## ordered CdAs<sub>0.25</sub>P<sub>0.75</sub> in P2<sub>1</sub>, No. 4, antisite Cd on the P sublattice
ML-HSE06 results
remark: further charges may be stable
E(1+/0) - E<sub>VBM</sub>: 0.8 eV

## Ag(111)/cubic perovskite-type KMgF<sub>3</sub>(110)
ML-r²SCAN+rVV10 results
remark: this method failed a lab check
work of interfacial separation per unit area: 0.4 J m-2